These calculated values have been blurred a little, so none is exact

[approximate HSE06 hybrid DFT] cuprite cuprous oxide, N_O-Mg_Cu associate (remark: Mg_Cu–N_O(+1) has rearranged away from the named sites): binding energy (positive if they attract) (Mg_Cu(+1) + N_O(0) → Mg_Cu–N_O(+1)) = 0.52 eV
[approximate HSE06 hybrid DFT] CuAu-type In0.5Ga0.5As, Si_Ga-S_As associate, an ordered alloy: binding energy (positive if they attract) (between neutral defects) = -0.22 eV
[approximate HSE06 hybrid DFT] boron nitride (BN) [F-43m, cubic], S_N-C_B associate (remark: C_B–S_N can rearrange into a lower defect): binding energy (positive if they attract) (C_B(+1) + S_N(+1) → C_B–S_N(+2)) = -0.27 eV
[approximate HSE06 hybrid DFT] cubic Sc2O3 [Ia-3], Mg on Sc's site next to a vacancy of O (remark: the host may rearrange around Mg_Sc(+1)): binding energy (positive if they attract) (Fermi level at the host's own trapped hole's level) = 0.5 eV
[approximate HSE06 hybrid DFT] α-quartz silica, B_Si-Al_Si associate: binding energy (positive if they attract) (Al_Si(-1) + B_Si(0) → Al_Si–B_Si(-1)) = 0.42 eV
[approximate HSE06 hybrid DFT] ordered Hf0.5Zr0.5O2 [Pc, monoclinic], v_Hf-Ta_Hf associate, an ordered alloy (remark: Ta_Hf–v_Hf(-5) may not be converged; some electrons of Ta_Hf(-4) may be the host's own; v_Hf can rearrange into a lower defect): binding energy (positive if they attract) (Fermi level at the conduction band's bottom) = -1.6 eV
[approximate HSE06 hybrid DFT] bixbyite indium oxide, Zn_In-Al_In associate: binding energy (positive if they attract) (between neutral defects) = -0.05 eV
[approximate HSE06 hybrid DFT] zircon-type hafnium silicate, Y_Hf-B_Si associate: binding energy (positive if they attract) (between neutral defects) = 1.95 eV
[approximate HSE06 hybrid DFT] wurtzite GaN [P63mc], B on Ga's site next to interstitial Li: binding energy (positive if they attract) (B_Ga(0) + Li_i(+1) → B_Ga–Li_i(+1)) = 0.13 eV
[approximate HSE06 hybrid DFT] α-Al2O3 [R-3c], Ti on Al's site next to interstitial H: binding energy (positive if they attract) (Ti_Al(0) + H_i(0) → Ti_Al–H_i(0)) = 1.67 eV
[approximate HSE06 hybrid DFT] monoclinic gallium oxide, v_O-Ca_Ga associate: binding energy (positive if they attract) (Ca_Ga(-1) + v_O(+2) → Ca_Ga–v_O(+1)) = 0.48 eV
[approximate HSE06 hybrid DFT] baddeleyite (zirconia), H_i-Nb_Zr associate: binding energy (positive if they attract) (Nb_Zr(0) + H_i(+1) → Nb_Zr–H_i(+1)) = 0.23 eV
[approximate HSE06 hybrid DFT] 4H-silicon carbide, N_i-Cl_C associate (remark: N_i can rearrange into a lower defect): binding energy (positive if they attract) (Cl_C(0) + N_i(-1) → Cl_C–N_i(-1)) = 2.16 eV
[approximate HSE06 hybrid DFT] monoclinic hafnium oxide, N_i-Nb_Hf associate (remark: Nb_Hf–N_i can rearrange into a lower defect; N_i can rearrange into a lower defect): binding energy (positive if they attract) (Nb_Hf(+1) + N_i(+3) → Nb_Hf–N_i(+4)) = 0.11 eV
[approximate HSE06 hybrid DFT] zinc-blende Si0.5Ge0.5 [F-43m, cubic], O_i-v_Ge associate, an ordered alloy (remark: the host may rearrange around v_Ge–O_i(-1); v_Ge–O_i can rearrange into a lower defect; v_Ge(-1) can rearrange into a lower defect): binding energy (positive if they attract) (v_Ge(-1) + O_i(0) → v_Ge–O_i(-1)) = 2.34 eV
[approximate HSE06 hybrid DFT] diamond cubic silicon [Fd-3m, cubic], B_Si-B_Si associate: binding energy (positive if they attract) (between neutral defects) = -0.7 eV
[approximate HSE06 hybrid DFT] α-tin monoxide, F_O-F_O associate: binding energy (positive if they attract) (between neutral defects) = -0.19 eV
[approximate HSE06 hybrid DFT] zircon (ZrSiO4), H_i-v_O associate: binding energy (positive if they attract) (Fermi level at the valence band's top) = -0.11 eV
[approximate HSE06 hybrid DFT] zinc-blende aluminum arsenide, Si_Al-O_As associate: binding energy (positive if they attract) (O_As(-1) + Si_Al(+1) → O_As–Si_Al(0)) = 0.97 eV
[approximate HSE06 hybrid DFT] cubic Y2O3 [Ia-3], Al on Y's site next to Zr on Y's site: binding energy (positive if they attract) (Fermi level at mid-gap) = -0.08 eV
[approximate HSE06 hybrid DFT] wurtzite zinc oxide, Si_Zn-Cl_O associate: binding energy (positive if they attract) (between neutral defects) = -1.49 eV
[approximate HSE06 hybrid DFT] periclase (magnesium oxide), Li_Mg-Li_Mg associate: binding energy (positive if they attract) (between neutral defects) = 0.49 eV
[approximate HSE06 hybrid DFT] molybdenite (molybdenum disulfide) [P6_3/mmc, hexagonal], Ta_Mo-F_S associate: binding energy (positive if they attract) (F_S(+1) + Ta_Mo(-1) → F_S–Ta_Mo(0)) = 0.79 eV
[approximate HSE06 hybrid DFT] zinc-blende GaSb [F-43m], Ga on Sb's site next to Ga on Sb's site (remark: Ga_Sb(-1) may not be converged): binding energy (positive if they attract) (Ga_Sb(-1) + Ga_Sb(-1) → Ga_Sb–Ga_Sb(-2)) = 0.44 eV